Formula  Functional  ρ [g cm⁻³]
melt-quenched amorphous gallium yttrium strontium oxynitride (Y/(Ga+Y+Sr) = 0.28, Sr/(Ga+Y+Sr) = 0.2, N/(N+O) = 0.15)  an ML model of a learned potential  4.5
melt-quenched amorphous As₀.₂₄Te₀.₀₈S₀.₆₈  an ML model of a learned potential  3.0
amorphous Y47Si34Al19 oxide  an ML model of a learned potential  3.9
melt-quenched amorphous titanium tantalum magnesium oxynitride (Ta/(Ti+Ta+Mg) = 0.33, Mg/(Ti+Ta+Mg) = 0.13, N/(N+O) = 0.32)  an ML model of a learned potential  5.7
melt-quenched amorphous Ge₀.₃As₀.₂₇Se₀.₀₆S₀.₃₇  an ML model of a learned potential  3.7
melt-quenched amorphous Ta₀.₄₂Si₀.₂₉Al₀.₁₈Y₀.₁₁O₂.₀₆  an ML model of a learned potential  4.9
melt-quenched amorphous Ga₀.₅₃Si₀.₂₂Se₀.₂₅  an ML model of a learned potential  4.4
melt-quenched amorphous Si₀.₀₉Sb₀.₃₄Se₀.₄₈S₀.₀₉  an ML model of a learned potential  4.5
melt-quenched amorphous Ge₀.₀₅As₀.₀₇Se₀.₆₅S₀.₂₃  an ML model of a learned potential  3.6
melt-quenched amorphous Sr₀.₅₁Si₀.₂₅Ta₀.₂₄O₁.₆₁  an ML model of a learned potential  4.9
melt-quenched amorphous tantalum silicon oxynitride (Si/(Ta+Si) = 0.28, N/(N+O) = 0.38)  an ML model of a learned potential  6.1
melt-quenched amorphous tantalum silicon oxynitride (Si/(Ta+Si) = 0.4, N/(N+O) = 0.32)  an ML model of a learned potential  5.7